Estimates, from a fitted model

# ML-estimated band gap [eV]; ML-estimated volume per atom [Å³]; ML-estimated enthalpy of formation ΔH_f [eV/atom]; ML-estimated incompressibility [GPa]; ML-estimated Knoop hardness [HV]
Sr3ZnO4 is 4.2, 15.43, -2.74, 100, 556
Zn0.96Zr0.04O is 3.4, 12.16, -1.89, 140, 503
Tl3Nb2AsSe11 is 1.2, 27.1, -0.47, 25, 130
SbAsSe2O is 1.6, 22.8, -0.55, 27, 110
LaP2SbO8 is 5.4, 13.47, -2.70, 74, 512
CuSbAs2Se6 is 1.0, 24.8, -0.17, 29, 130
Li4Zn2O5 is 3.8, 9.54, -1.82, 90, 450
ZrS1.63Se0.37 is 1.6, 23.0, -1.72, 38, 240